Surrogate-model predictions

{"formula": "hexagonal La2O3", "sg": "P-3m1", "case": "N on O's site next to Sn on La's site", "xc": "ML-estimated HSE06 hybrid DFT", "remark": "shallow levels aren't counted", "transition level below conduction band (0/-2) [eV]": 1.44}
{"formula": "monoclinic ZrO2", "case": "Ge–Si complex (Ge_Zr–Si_Zr)", "xc": "ML-HSE06 hybrid DFT", "binding energy (positive if they attract) (between neutral defects) [eV]": 0.61}
{"formula": "θ-Al2O3", "case": "Ta_i migration, q = +3", "xc": "ML-predicted r2SCAN meta-GGA", "migration barrier [eV]": 2}
{"formula": "h-BN", "sg": "P63/mmc", "case": "interstitial C next to interstitial K", "xc": "estimated HSE06 hybrid DFT", "binding energy (positive if they attract) (Fermi level at mid-gap) [eV]": 1.19}
{"formula": "CuAu-I ordered In0.5Ga0.5As", "case": "Mg–Mg complex (Mg_Ga–Mg_Ga), ordered alloy structure", "xc": "ML-HSE06 hybrid DFT", "binding energy (positive if they attract) (Mg_Ga(-1) + Mg_Ga(-1) + 2 h⁺ → Mg_Ga–Mg_Ga(0)) [eV]": -0.1}
{"formula": "2H-WSe2", "case": "Hf–Ti complex (Hf_W–Ti_W)", "xc": "estimated HSE06 hybrid DFT", "binding energy (positive if they attract) (Hf_W(-1) + Ti_W(-1) → Hf_W–Ti_W(-2)) [eV]": -0.13}
{"formula": "HfZrO4", "sg": "Pc", "case": "Sc on Zr's site next to a vacancy of Zr, an ordered alloy", "xc": "ML-estimated HSE06 hybrid DFT", "binding energy (positive if they attract) (Sc_Zr(-1) + v_Zr(-1) → Sc_Zr–v_Zr(-2)) [eV]": 0.06}
{"formula": "ZnO", "case": "Fe–Hf complex (Fe_Zn–Hf_Zn)", "xc": "ML-estimated HSE06 hybrid DFT", "remark": "shallow levels aren't counted", "transition level above valence band (+3/+2) [eV]": 0.83}
{"formula": "4H-SiC", "case": "Mg–Cu complex (Mg_Si–Cu_i)", "xc": "ML-HSE06 hybrid DFT", "binding energy (positive if they attract) (between neutral defects) [eV]": 3.35}
{"formula": "bixbyite In2O3", "sg": "Ia-3", "case": "Y on In's site next to a vacancy of In", "xc": "ML-estimated HSE06 hybrid DFT", "remark": "shallow levels aren't counted", "transition level above valence band (0/-3) [eV]": 2.14}
{"formula": "β-Ga2O3", "case": "N–Re complex (N_O–Re_Ga)", "xc": "ML-predicted HSE06 hybrid DFT", "remark": "shallow levels aren't counted", "transition level above valence band (0/-1) [eV]": 4.15}
{"formula": "Si", "case": "Cu–Mn complex (Cu_Si–Mn_i)", "xc": "ML-predicted HSE06 hybrid DFT", "remark": "shallow levels aren't counted", "transition level above valence band (0/-1) [eV]": 1}
{"formula": "zinc-blende GaAs", "sg": "F-43m", "case": "Mo on Ga's site next to Zn on Ga's site", "xc": "ML-estimated HSE06 hybrid DFT", "binding energy (positive if they attract) (Mo_Ga(0) + Zn_Ga(-1) → Mo_Ga–Zn_Ga(-1)) [eV]": 0.07}
{"formula": "ZrSiO4", "sg": "I4_1/amd", "case": "Cl–Cr complex (Cl_O–Cr_i)", "xc": "ML-HSE06 hybrid DFT", "binding energy (positive if they attract) (Cl_O(+1) + Cr_i(0) → Cl_O–Cr_i(+1)) [eV]": 0.47}
{"formula": "rhombohedral perovskite LaAlO3", "case": "Be–Hf complex (Be_La–Hf_Al)", "xc": "estimated HSE06 hybrid DFT", "remark": "shallow levels aren't counted", "transition level above valence band (+3/+2) [eV]": 0.08}
{"formula": "wurtzite GaN", "sg": "P63mc", "case": "Cd on Ga's site next to interstitial Ni", "xc": "ML-estimated HSE06 hybrid DFT", "remark": "shallow levels aren't counted", "transition level above valence band (+1/0) [eV]": 1.36}
{"formula": "Si3N4", "sg": "P63/m", "case": "Se migration by the vacancy mechanism, β-phase, on N's site, paired with a vacancy of N, charge +2", "xc": "ML-r2SCAN meta-GGA", "migration barrier [eV]": 5.05}
{"formula": "rutile GeO2", "case": "diffusion of Ge-site Ca via Ge vacancies, q = -6", "xc": "ML-r2SCAN meta-GGA", "migration barrier [eV]": 2.5}
{"formula": "Ge", "case": "Sn–Zn complex (Sn_Ge–Zn_Ge)", "xc": "surrogate HSE06 hybrid DFT", "binding energy (positive if they attract) (Sn_Ge(0) + Zn_Ge(-2) + h⁺ → Sn_Ge–Zn_Ge(-1)) [eV]": 0.1}
{"formula": "MgO", "case": "Na–Sn complex (Na_Mg–Sn_Mg)", "xc": "ML-HSE06 hybrid DFT", "binding energy (positive if they attract) (Na_Mg(-1) + Sn_Mg(+2) → Na_Mg–Sn_Mg(+1)) [eV]": 0.89}
{"formula": "α-quartz SiO2", "case": "Na–Si complex (Na_i–Si_i)", "xc": "estimated HSE06 hybrid DFT", "binding energy (positive if they attract) (Na_i(-1) + Si_i(0) → Na_i–Si_i(-1)) [eV]": 2.17}
{"formula": "monoclinic HfO2", "case": "Cr–Cu complex (Cr_i–Cu_i)", "xc": "surrogate HSE06 hybrid DFT", "remark": "shallow levels aren't counted", "transition level above valence band (-1/-2) [eV]": 5.18}
{"formula": "InGaZnO4", "sg": "P2/m", "case": "Na–Nb complex (Na_Ga–Nb_In), ordered alloy structure", "xc": "surrogate HSE06 hybrid DFT", "binding energy (positive if they attract) (Fermi level at the valence band's top) [eV]": 0.19}
{"formula": "α-BeO", "case": "Li–vacancy complex (Li_Be–V_O)", "xc": "ML-predicted HSE06 hybrid DFT", "remark": "shallow levels aren't counted", "transition level above valence band (-1/-3) [eV]": 9.02}